Pt15VSe16 [No. 42], migration of the Se vacancy, ion charge: -2, path: the easiest / ML-r²SCAN+rVV10 on a learned potential's paths / diffusion energy barrier 1.67 eV
BeSi2Te [No. 160], migration of the Be vacancy, ion charge: 2, path: the easiest / ML-r²SCAN on a learned potential's paths / diffusion energy barrier 1.63 eV
Sr9Sb5I3 [No. 82], migration of the I vacancy, ion charge: -1, path: the easiest / ML-HSE06 on a learned potential's paths / diffusion energy barrier 1.45 eV
KNaMg2P2 [No. 99], interstitial K (K_i) diffusion, ion charge: 2, path: the easiest / ML-HSE06 on a learned potential's paths / diffusion energy barrier 0.28 eV
YAl3Te6 [R-3m], Y migration by the interstitial mechanism, charge: 3, path: the easiest / ML-HSE06 on a learned potential's paths / diffusion energy barrier 1.22 eV
BeO [Fm-3m], O migration by the vacancy mechanism, charge: -2, path: the easiest / ML-r²SCAN+U on a learned potential's paths / diffusion energy barrier 2.24 eV
V5Po3 [No. 140], migration of the vanadium vacancy, path: the easiest / ML-r²SCAN on a learned potential's paths / diffusion energy barrier 1.36 eV
ZrGe2 [Cmcm], Ge migration by the vacancy mechanism, path: the easiest / ML-r²SCAN on a learned potential's paths / diffusion energy barrier 0.27 eV
GaHf2NbO8 [I-42m], O migration by the vacancy mechanism, charge: -2, path: the easiest / ML-r²SCAN+rVV10 on a learned potential's paths / diffusion energy barrier 0.65 eV
AlB2 [R-3m], B migration by the vacancy mechanism, path: the easiest / ML-r²SCAN on a learned potential's paths / diffusion energy barrier 1.68 eV
K2TlSb [Cmcm], K migration by the interstitial mechanism, charge: 1, path: the easiest / ML-r²SCAN+rVV10 on a learned potential's paths / diffusion energy barrier 0.15 eV
Dy2CuS4 [No. 130], migration of the S vacancy, ion charge: -2, path: the easiest / ML-HSE06 on a learned potential's paths / diffusion energy barrier 0.66 eV
CaLaGa3OS6 [P-1], Ca migration by the vacancy mechanism, charge: 1, path: the easiest / ML-r²SCAN on a learned potential's paths / diffusion energy barrier 1.53 eV
Ru(NH3)2(NO)Cl3 [No. 14], interstitial Ru (Ru_i) diffusion, ion charge: 2, path: the easiest / ML-r²SCAN+rVV10 on a learned potential's paths / diffusion energy barrier 1.08 eV
Rb3ReO5 [No. 14], interstitial O (O_i) diffusion, ion charge: 2, path: the easiest / ML-HSE06 on a learned potential's paths / diffusion energy barrier 0.66 eV
CrP4O11 [No. 2], migration of the P vacancy, ion charge: 3, path: the easiest / ML-r²SCAN+U on a learned potential's paths / diffusion energy barrier 2.00 eV